ML-r2SCAN gives crystalline Mo3TiN4 in contact with amorphous Al2O3 (remark: a learned potential made the glass) a unrelaxed work of separation of 1.44 J/m².

ML-HSE06 gives GeSbTe glass (atomic ratio Ge:Sb:Te = 40:5:55) (remark: a learned potential made the glass) a predicted gap without tail states of 1.19 eV.

ML-r²SCAN+rVV10 with HSE06 band edges gives P63/mmc Nb2GaC(10-10) on Fm-3m CaS(100) (remark: this method failed a lab check) an electron barrier of 0.87 eV.

ML-r²SCAN+rVV10 gives Ta–Sr–Ti–O glass (18.8 at.% Ta, 13.5 at.% Sr, 2.4 at.% Ti and 65.3 at.% O) (remark: a learned potential made the glass) a density of 6.43 g/cm³.

ML-HSE06 with spin–orbit coupling predicts that an In0.5Ga0.5As/In0.4375Ga0.5625As0.5625Sb0.4375 heterostructure on a (001) GaSb substrate (remark: this method failed a lab check) has an electron barrier from the first layer into the second of 0.24 eV.

ML-r2SCAN predicts that LiZnPO4 in Pna21 has a predicted band gap of 4.93 eV.

ML-r²SCAN+D3 gives amorphous Sb10As12Si9S44Se25 (remark: a learned potential made the glass) a formation energy of -0.21 eV/atom.

ML-r²SCAN+rVV10 predicts that the (010) surface of ThRhPd2 in Cmcm has a work function of 4.26 eV.

ML-r2SCAN predicts that Sm4PtBa6Al6 in Im-3m (remark: 4f levels left out) has a predicted band gap of 0.00 eV.

ML-r²SCAN and HSE06 predicts that SrGd2In2O7 in I4/mmm has an electronic permittivity of 3.94.

ML-r²SCAN+rVV10 gives Ba15Zr8Ag21Sb30 in R3m a formation energy of -0.74 eV/atom.

ML-r2SCAN predicts that ordered Ba0.5Sr1.5Mg in P4/mmm has a plasma frequency of 2.93 eV.

ML-r²SCAN+rVV10 gives I41/amd YSi2(103) on C2/c Y2SiO5(10-1) (remark: this method failed a lab check) a work of separation of 0.97 J/m².

ML-r²SCAN+rVV10 gives monolayer MoSSe (S side down) on Rh(100) a unrelaxed work of separation of 1.87 J/m².

ML-HSE06 with spin–orbit coupling gives a Zn0.1875Cd0.125Mg0.6875S/Zn0.5625Cd0.4375S0.5625Te0.4375 heterostructure on a (001) Zn0.3125Mg0.6875Se substrate (remark: this method failed a lab check) a hole barrier from the first layer into the second of -1.49 eV.

an ML model of the study of a defect (r²SCAN, against HSE06's band edges) predicts that hydrogen in an interstitial position in ordered Sn0.25Ge0.5Si0.25 in I-42d (remark: further charges may be stable) has a defect's formation energy in mid-gap, under the growth that favours it of 1.88 eV.